At the ML-DFT-r2SCAN level, Mg2Cu3Ga (No. 194) shows an interband ε2 (2 eV) of 24.9.

At the ML-r2SCAN+rVV10 level, SmSbTe (No. 129) shows an interband ε2 (2 eV) of 5.98.

According to ML-DFT-r2SCAN, YMg (No. 221) has an interband ε2 (2 eV) of 16.7.

According to ML-DFT-r2SCAN, ScCuCo2 (No. 129) has an interband ε2 (2 eV) of 21.6.